| Formula | Space group | Case | Functional | Remark | Result |
|---|---|---|---|---|---|
| a-Fe<sub>87</sub>Mo<sub>4</sub>P<sub>9</sub> | - | - | ML-DFT-r2SCAN | a learned potential made the glass; the modulus is about 15% above a fully relaxed glass's | E 147 GPa |
| Pd (001)/Ni<sub>2</sub>B (101) stack | - | - | ML-r²SCAN+rVV10 | this method failed a lab check | work of interfacial separation per unit area 4.10 J/m² |
| Hg<sub>2</sub>Pb<sub>3</sub>Se<sub>3</sub>S<sub>2</sub> | P6<sub>3</sub>22, no. 182 | lead-on-selenium antisite | ML-r²SCAN+rVV10 with HSE06 band edges | further charges may be stable | acceptor level (0/1−) above E<sub>v</sub> 0.84 eV |
| Si0.75Ge0.25/Si0.90625Ge0.09375 on Si0.25Ge0.75(001) | - | - | ML-HSE06 + spin-orbit coupling | this method failed a lab check | electron barrier from Si<sub>0.75</sub>Ge<sub>0.25</sub> into Si<sub>0.90625</sub>Ge<sub>0.09375</sub> -0.13 eV |
| K<sub>2</sub>Li<sub>14</sub>Ti<sub>3</sub>O<sub>14</sub> | Immm, no. 71 | - | ML-DFT-r2SCAN | - | static dielectric constant κ 10.7 |
| TaNi4Ga3 | R-3m | - | ML-DFT-r2SCAN | - | electrical resistivity at 300 K 58 uOhm cm |
| ScIr<sub>2</sub>Zn | P4/mmm, no. 123 | - | ML-DFT-r2SCAN | - | plasma energy ħω_p 5.94 eV |
| Cu (110) contact to SrIn<sub>2</sub>P<sub>2</sub> (0001) | - | - | ML-r²SCAN+rVV10 with HSE06 band edges | this method failed a lab check | electron barrier height 0.93 eV |
| In<sub>2</sub>GaAlP<sub>4</sub> | I-42m, no. 121 | - | ML-DFT-r2SCAN | - | formation energy per atom -0.48 eV atom⁻¹ |
| La6Ag2Al | Immm | - | ML-DFT-r2SCAN | - | plasma energy ħω_p 1.72 eV |
| melt-quenched amorphous (HfO<sub>2</sub>)<sub>0.63</sub>(Sc<sub>2</sub>O<sub>3</sub>)<sub>0.087</sub>(ZrO<sub>2</sub>)<sub>0.152</sub>(SiO<sub>2</sub>)<sub>0.13</sub> | - | - | ML-r²SCAN+rVV10 | a learned potential made the glass | formation energy per atom -3.64 eV atom⁻¹ |
| YGa<sub>3</sub>Ag<sub>2</sub>RhS | Pm, no. 6 | - | ML-DFT-r2SCAN | - | shear modulus G 33.2 GPa |
| Cu<sub>2</sub>O (111)/GaAs (111)A stack, coincidence cell 2 | - | - | ML-r²SCAN+rVV10 with HSE06 band edges | - | hole barrier from Cu<sub>2</sub>O into GaAs -0.61 eV |
| BaNiO₃ | P6₃cm, No. 185 | - | ML-DFT (LDA) | - | bulk elastic modulus 100 GPa |
| Ca<sub>2</sub>Si<sub>2</sub>N<sub>3</sub>P | C2, no. 5 | (111) surface | ML-DFT-r2SCAN | - | E<sub>surf</sub> 1.36 J/m² |
| NiGa7Al24N32 | Cm | - | ML-DFT-HSE06 | - | estimated electronic band gap 2.24 eV |
| YMgScCoC | Pmm2, no. 25 | - | ML-DFT-r2SCAN | - | shear modulus G 41.8 GPa |
| interface of InAlN (In content 18.75%) with AlGaN (Al content 87.5%) (substrate: In<sub>0.3125</sub>Ga<sub>0.6875</sub>N(0001)) | - | - | ML-HSE06 + spin-orbit coupling | this method failed a lab check | hole barrier from In<sub>0.1875</sub>Al<sub>0.8125</sub>N into Al<sub>0.875</sub>Ga<sub>0.125</sub>N 0.02 eV |
| Al2S2ICl | Cm | (001) surface | ML-r²SCAN+rVV10 | - | E<sub>surf</sub> 0.09 J/m² |
| Cs<sub>2</sub>UO<sub>4</sub> | I4/mmm, no. 139 | T/K = 300 | ML-DFT-r2SCAN | - | k<sub>L</sub> (no isotope scattering) 3.5 W m⁻¹ K⁻¹ |
| BaGe<sub>7</sub>P<sub>10</sub> | P1, no. 1 | germanium interstitial | ML-DD-RSH-CAM | further charges may be stable | donor level (1+/0) above E<sub>v</sub> 1.12 eV |
| amorphous Y62Al31Sc7 oxynitride with 6% N | - | - | ML-DFT-r2SCAN | a learned potential made the glass | static dielectric constant 16.0 |
| interface of Al<sub>0.75</sub>Ga<sub>0.25</sub>P<sub>0.25</sub>Sb<sub>0.75</sub> with In<sub>0.5625</sub>Al<sub>0.0625</sub>Ga<sub>0.375</sub>P (substrate: GaSb(001)) | - | - | ML-HSE06 + spin-orbit coupling | this method failed a lab check | electron barrier from Al<sub>0.75</sub>Ga<sub>0.25</sub>P<sub>0.25</sub>Sb<sub>0.75</sub> into In<sub>0.5625</sub>Al<sub>0.0625</sub>Ga<sub>0.375</sub>P -0.54 eV |
| SnMg3Te4 | P-43m | Te vacancy | ML-DD-RSH-CAM | further charges may be stable | acceptor level (0/1−) above E<sub>v</sub> 1.57 eV |